Calculated results with some random noise added

Cl on C's site next to Mg on Si's site in 4H-SiC [P63mc] was studied in approximate HSE06, where its binding energy (positive if they attract) (between neutral defects) equals 5.68 eV.